Approximate values from a learned model for known or invented materials (not simulated directly)

When NaTl2LaS3 in P21/m (temperature: 300) is calculated with ML-r²SCAN+rVV10, the isotope-pure κ$_{ph}$ at T = 300 K, averaged over directions (BTE, r2SCAN) is 0.78 W/m-K.
We ran ML-r2SCAN on CaNiSb in F-43m and found that its incompressibility is 70 GPa.
When TiMn6Ge6 in Immm is calculated with ML-r2SCAN, the plasma frequency ω$_p$ is 2.20 eV.
We ran ML-r²SCAN+rVV10 on the (112) facet of fangite (Tl$_3$AsS$_4$) and found that its VBM depth below vacuum is 5.28 eV.
When ordered Hf$_{0.5}$Ti$_{0.5}$S$_3$ in Pm is calculated with ML-r²SCAN and r²SCAN+rVV10, the total (electronic + ionic) dielectric constant is 11.8.
When Ti(0001)/ML MoS$_2$ is calculated with ML-r²SCAN+rVV10 with HSE06 band edges (remark: this method failed a lab check), the n-type barrier height is 0.88 eV.
We ran ML-r2SCAN on K$_2$Ga(CO$_3$)(VO$_4$) in P2$_1$/m and found that its m$_e$* is 12.2 m0.
When the (0001) surface of Gd2SnO2 in P3m1 is calculated with an ML model of the study of adsorption in HSE06 (starting from r²SCAN+rVV10's structures), the adsorption energy E$_{ads}$ of CO calculated with the HSE06 hybrid functional is -1.14 eV.